Estimates for ideal, clean interfaces

Pm-3m TiIr3(100) on Fm-3m YB12(100); ML-r2SCAN+rVV10; work of separation: 5.8 J/m²
film of Ti₅Si₄(100) (P4₁2₁2) on niobium diselenide (0001) (P6₃/mmc); ML-r2SCAN+rVV10; work of separation: 1.9 J/m²
Pmmn CuTe(001) on Pca21 HfO2(100); ML-r2SCAN+rVV10 (remark: this method failed a lab check: work of separation); work of separation: 0.3 J/m²
Im-3m Ta(111) on P4mm BaTiO3(110); ML-r2SCAN+rVV10 (remark: this method failed a lab check: work of separation); work of separation: 2.3 J/m²
film of zinc telluride (110) (F-43m) on Cu₂SiS₃(010) (Cc); ML-r2SCAN+rVV10; work of separation: 0.2 J/m²
I4/mcm V5Si3(100) on P63/mmc Nb2AlC(10-10); ML-r2SCAN+rVV10; work of separation: 3.1 J/m²
Pm-3m AuZn(100) on Pm-3n V3Sn(100); ML-r2SCAN+rVV10; work of separation: 3 J/m²
I41md TaP(001) on Pnma Ca2Sn(100); ML-r2SCAN+rVV10 (remark: this method failed a lab check: work of separation); work of separation: 2.2 J/m²
film of chrome carbide (001) (Pnma) on MgRh₂O₄(100) (Fd-3m); ML-r2SCAN+rVV10 (remark: this method failed a lab check: work of separation); work of separation: 4.1 J/m²
film of Nb₂B₃(010) (Cmcm) on CoPt(001) (P4/mmm); ML-r2SCAN+rVV10; work of separation: 4.4 J/m²
film of V₃Sn(100) (Pm-3n) on zinc aluminum selenide (100) (I-4); ML-r2SCAN+rVV10 (remark: this method failed a lab check: work of separation); work of separation: 1.6 J/m²
film of Pd₃B(001) (Pnma) on titanium(III) oxide (01-12) (R-3c); ML-r2SCAN+rVV10; work of separation: 1.9 J/m²